1. rhombohedral Cr<sub>3</sub>AsTe<sub>3</sub> [No. 160]: ML-r2SCAN+rVV10 cohesive energy 3.50 eV/atom
2. monoclinic Ba<sub>2</sub>PtSn<sub>6</sub>Mg [No. 12]: ML-r²SCAN cohesive energy 3.60 eV/atom
3. monoclinic Ta<sub>6</sub>CoRu<sub>5</sub> [No. 12]: ML-r²SCAN cohesive energy 7.34 eV/atom
4. tetragonal Zr<sub>4</sub>NiTe<sub>2</sub>Se<sub>6</sub> [No. 127]: ML-r²SCAN cohesive energy 4.88 eV/atom